| Compound | Symmetry | System | Theory | Remark | Result |
|---|---|---|---|---|---|
| glassy Hf36Ti19N45 | - | - | ML-r2SCAN meta-GGA | a learned potential made the glass | formation energy -1.56 eV/atom |
| SrP3 | C2/m | N on the P site | ML-r²SCAN with HSE06 band edges | further charges may be stable | transition level above valence band (0/-1) 1.06 eV |